Machine-learning estimates, not calculations

| Compound | Functional | Remark | Ideal work of separation [J m⁻²] |
|---|---|---|---|
| cubic strontium sulfide (100) covered by orthorhombic Na2PtO2(001) | ML-predicted r²SCAN+rVV10 | - | 0.4 |
| orthorhombic YGe3(010) covered by tetragonal dimolybdenum boride (001) | ML-predicted r²SCAN+rVV10 | - | 4.7 |
| tetragonal Ba4As2O(001) covered by cubic copper disulfide (100) | ML-predicted r²SCAN+rVV10 | this method failed a lab check: work of separation | 0.9 |
| Im-3m W(110) on Im-3m Cr(110) | ML-predicted r²SCAN+rVV10 | - | 4.6 |
| monoclinic gadolinium niobate (110) covered by monoclinic tantalum diarsenide (20-1) | ML-predicted r²SCAN+rVV10 | this method failed a lab check: work of separation | 0.6 |
| Ga(010) on B-ended MgB2(10−14) (aluminium diboride structure) | ML-predicted r²SCAN+rVV10 | this method has passed no lab check, and failed one on pairs that react | 1.8 |
| cubic scandium trialuminide (111) covered by rhombohedral PdCoO2(0001) | ML-predicted r²SCAN+rVV10 | - | 5.7 |
| hexagonal cadmium sulfide (10-10) covered by tetragonal dititanium nitride (110) | ML-predicted r²SCAN+rVV10 | this method failed a lab check: work of separation | 3 |
| R-3m NaHF2(01-12) on I4/mmm Ca4Bi2O(001) | ML-predicted r²SCAN+rVV10 | - | 0.6 |
| triclinic Fe3Al2Si3(001) covered by cubic triiron silicide (111) | ML-predicted r²SCAN+rVV10 | this method failed a lab check: work of separation | 4.3 |
| cubic strontium selenide (100) covered by tetragonal tetrapalladium sulfide (110) | ML-predicted r²SCAN+rVV10 | this method failed a lab check: work of separation | 1.5 |
| cubic bismuth iridate (110) covered by rhombohedral PdCoO2(0001) | ML-predicted r²SCAN+rVV10 | - | 3.2 |